Estimates, from a fitted model

For each compound: ML-estimated C12 [gigapascals]; ML-estimated highest phonon frequency [cm⁻¹]; ML-estimated volume per atom [Å³]
Ga₇Tb₈: 40.8 200 24.4
Mn₂O₄Pb: 66 690 12.25
Li₀.₉₅K₀.₀₅I: 13.5 160 28.1
CoHg₃Nb₂S₉: 28.3 430 21.5
CeGe₂Os₂ [I4/mmm]: 94 290 18.26
K3Rb2La2F11: 21.6 420 19.79
PrZn₃ [Pm3̄m]: 48.8 190 19.77
K2PdBr6: 13.3 260 30.1
ordered K₀.₅Cs₀.₅Cl: 7.9 140 34.9
KCaF3: 22.8 380 16.75
CoCrRh: 158 260 12.39
Li7Er2Hf12Ge14: 64 370 18.03
Yb3V2As3O17: 41.1 1000 12.60
Br₂CaO₆: 19.3 840 15.42
CaNi₀.₉₈Ag₀.₀₂Si₂O₆: 87 1100 10.89
Ba₃BiFe₃O₁₄Si₂: 62 950 14.61
CSc: 72 730 12.55
B₂NNi₂Y: 150 960 10.72
HfO₈S₂ [P2₁3]: 81 1300 12.35
CsNi₄O₄: 47.3 660 14.55
Rb2SI6: 10.8 260 40.1
HoB2Pd2C: 161 1200 12.49
Zr₀.₂Hf₀.₈Si: 97 430 17.07
ScCl0.087Br0.783O0.1: 29.4 410 23.2
Re0.95Ru0.05 [P63/mmc]: 272 160 14.62
Cd₂Si: 41.6 210 21.9
La₀.₉₂Zr₀.₀₈Ir₃: 163 240 18.15
Zn2GePt4S8: 61 410 18.77
Mo₃Sb₆.₅Te₀.₅: 74 260 22.2
Cu₀.₁₂Pt₀.₈₈: 226 200 14.69
ErP₃ [Pm3̄m]: 45.1 420 18.70
LiFeV3O9 [P-6c2]: 51 960 12.74